All results below come from a machine-learned surrogate that estimates what the named method would give; none is a calculation or measurement. Some random noise has been added.

At the ML-estimated r²SCAN level, the best-site segregation energy (interface minus semiconductor interior) for the ZrGe (FeB type)/SiGe(001) interface with a single S atom replacing Si (remark: an idealized interface) is -2.97 eV.
The predicted segregation energy (final minus initial energy as the dopant leaves the semiconductor interior for the best interface site) for the LaOs<sub>2</sub>/Si(111) interface with the Se_Si substitutional defect (remark: an idealized interface), using ML-estimated r²SCAN, is about -1.8 eV.
With the ML-estimated r²SCAN functional, the dopant segregation energy for the La<sub>3</sub>Se<sub>4</sub> (relaxed from COD 1537932)/Ge(001) interface with one Hf atom in an interstitial position (remark: an idealized interface) works out to -1.9 eV.
If you need the segregation energy per atom (most stable interface position minus a position inside the semiconductor) for the NiB/Si(110) heterointerface hosting a single C atom replacing Si (remark: an idealized interface), ML-estimated r²SCAN gives -0.36 eV.
According to ML-estimated r²SCAN, the energy of segregation (dopant at the optimal interface site minus dopant in the semiconductor) for interstitial Ta at the plane of contact between Ga and Si(111) (remark: an idealized interface) equals -3.0 eV.
